ML-r²SCAN + spin-orbit coupling gives bismuth telluroiodide (space group C2/c, monoclinic) a conduction-electron spin splitting of 0.0 meV. ML-r²SCAN + spin-orbit coupling predicts that TlAgTeCl₆ (space group P312, trigonal) has a conduction-electron spin splitting of 127.7 meV.